Task: estimate the ML model of a dielectric-dependent hybrid with spin–orbit coupling result for a β-Al0.75In0.25GaO3/β-Al1.5In0.5O3 heterostructure (substrate: β-Ga2O3(−201)) (remark: this method failed a lab check).
Answer: electron barrier from the first layer into the second 0.49 eV

Task: estimate the ML-r²SCAN on a learned potential's paths result for In_i migration in cubic InAs in F-43m, No. 216 (ion charge: 3, path: the easiest).
Answer: migration barrier 0.76 eV

Q: What does ML-PBEsol with spin–orbit coupling give for hexagonal YPt5 in P6/mmm, No. 191?
A: The resistivity at 300 K is 25.6 μΩ cm.

Q: What does an ML model of the study of a defect (r²SCAN+rVV10, against HSE06's band edges) give for a Pb substitutional on In in triclinic InGa3Se5 in P1, No. 1 (remark: further charges may be stable)?
A: The defect's formation energy in mid-gap, under the growth that favours it is 0.52 eV.

Task: estimate the ML-r2SCAN meta-GGA result for trigonal Sr3La2Nb2Zn2O13 in P-3m1, No. 164 (T/K = 300).
Answer: isotopically pure lattice thermal conductivity 1.84 W/(m K)

Task: estimate the ML-r²SCAN+rVV10 result for Ca3Mg5F16 in P2/c.
Answer: shear modulus 42.5 GPa

Q: What does ML-r2SCAN meta-GGA give for a (10-14) slab of rhombohedral MgHfO3 in R-3, No. 148 (from the bulk band edges)?
A: The ionization potential is 7.74 eV.

Q: What does ML-r2SCAN meta-GGA give for YSn3/InGaP2(110)?
A: The interface energy is 0.07 J/m².

Q: What does ML-r2SCAN meta-GGA give for V2Ga5/ZnO(000-1)?
A: The interface energy is 0.56 J/m².

Task: estimate the ML-r2SCAN meta-GGA result for an isolated Se solute atom in bcc Ta.
Answer: heat of solution from its element 0.08 eV

Task: estimate the ML-r²SCAN on a learned potential's paths result for Sn migration by the vacancy mechanism in Sr2AgSn3 in Pmm2 (path: the easiest).
Answer: migration barrier 0.47 eV

Task: estimate the ML-r²SCAN+rVV10 result for rhombohedral C12H12ZnI2N6 in R-3m, No. 166.
Answer: hole mass 3.4 m_e